Ac7Cu8RhSe16 (P21) was studied in ML-r2SCAN+rVV10 (remark: without LO-TO splitting), where its ω_max(Γ) equals 234 cm-1.
Within ML-DFT-r2SCAN, Nb2AlC on GaAs(110) is found to have an interfacial energy of 0.5 J/m2.
Within ML-HSE06+D3, trigonal Sc2GaAsSe3 (#156) is found to have a predicted energy band gap of 0.7 eV.
Within ML-r2SCAN with HSE06 band edges, the diamond(111)–Pt2Ge interface (remark: this method failed a lab check) is found to have an n-SBH of 4.3 eV.
Within an ML model of the study of a defect (r2SCAN, against HSE06's band edges), a silicon interstitial defect (Si_i) in tetragonal ordered AlAs0.5P0.5 (#115) (remark: further charges may be stable) is found to have a defect formation energy for a midgap Fermi level, minimized over the allowed atomic chemical potentials of 3.5 eV.
Within ML-r2SCAN+rVV10, monoclinic Cs2Li6MgSn4S7 (#12) is found to have a hole effective mass m_p* of 0.6 m0.
A vacancy on the tellurium sublattice (V_Te) in tetragonal Li8N2Te (#109) was studied in ML-r2SCAN with HSE06 band edges (remark: further charges may be stable), where its (0/-) thermodynamic transition level above the valence band edge equals 2.7 eV.
Within ML-r2SCAN+rVV10, hexagonal Fr2Te2 (10-12) (#189) is found to have a specific surface energy of 0.2 J/m2.